Surrogate-model predictions

Compound  Theory  Remark  Work of separation W_sep [J/m^2]
monoclinic CuAl(11-2)/inverse perovskite Ti3InN(100) interface  ML-r²SCAN+rVV10  -  2.7
CrSi2-type NbGe2(10-10)/rhombohedral Sr2NBr(10-14) interface  ML-r²SCAN+rVV10  this method failed a lab check: work of separation  1.52
hexagonal CuS(0001)/cubic ZrRu(110) interface  ML-r²SCAN+rVV10  -  3.69
orthorhombic Mo2C(101)/cubic ScS(100) interface  ML-r²SCAN+rVV10  -  2.85
tetragonal YB4(100)/cubic Ge(111) interface  ML-r²SCAN+rVV10  this method failed a lab check: work of separation  2.69
tetragonal MoO2(100)/orthorhombic perovskite BaTiO3(100) interface  ML-r²SCAN+rVV10  this method failed a lab check: work of separation  1.03
tetragonal Mo2N(001)/cubic AgBr(100) interface  ML-r²SCAN+rVV10  this method failed a lab check: work of separation  1.36
P4/mmm FeNi(001) on Cmcm MgTi2O5(110)  ML-r²SCAN+rVV10  this method failed a lab check: work of separation  1.49